These calculated values have been blurred a little, so none is exact.

The approximate r2SCAN+rVV10 with HSE06 band edges functional places the conduction-band edge of the top layer above that of the bottom layer for a vertical Bi₂Te₂Se/MgPSe₃ heterostructure of monolayers at -1.37 eV.
Approximate r2SCAN+rVV10 with HSE06 band edges | a vertical BiOCl/HfS₂ heterostructure of monolayers | conduction-band edge of the top layer above that of the bottom layer | about -0.5 eV
Note that the approximate r2SCAN+rVV10 with HSE06 band edges conduction-band edge of the top layer above that of the bottom layer for a vertical PbFI/SnSe₂ heterostructure of monolayers is about 0.7 eV.
Method: approximate r2SCAN+rVV10 with HSE06 band edges; property: conduction-band edge of the top layer above that of the bottom layer; structure: a vertical SiH/MoS₂ heterostructure of monolayers; value: about 1.53 eV.
When a vertical PbI₂/ZrSe₃ heterostructure of monolayers is treated with approximate r2SCAN+rVV10 with HSE06 band edges, the conduction-band edge of the top layer above that of the bottom layer is 0.5 eV.
For a vertical WSi₂N₄/In2Se3-oct heterostructure of monolayers, approximate r2SCAN+rVV10 with HSE06 band edges gives the conduction-band edge of the top layer above that of the bottom layer as 2.3 eV.
For a vertical ZrSeS/WSSe heterostructure of monolayers, we find the approximate r2SCAN+rVV10 with HSE06 band edges conduction-band edge of the top layer above that of the bottom layer to be -1.7 eV.
